Sr₃Mg₂Mn₅Te₆Se₄ (space group Pnma, orthorhombic) by ML-r2SCAN+rVV10 -> max. atomic moment 4 μB
MgSc2Si3O10 (space group P21/m) by ML-r2SCAN + SOC -> VB spin splitting 0.0 meV
InZrF₆(101̄) surface (space group P1̄, triclinic), from the bulk band edges by ML-r²SCAN -> conduction band minimum below the vacuum level 4.0 eV
SrCa₃Mg₁₅Cu₂Ni₅Au₆ (space group Immm, orthorhombic) by ML-r²SCAN -> elastic modulus c12 46 GPa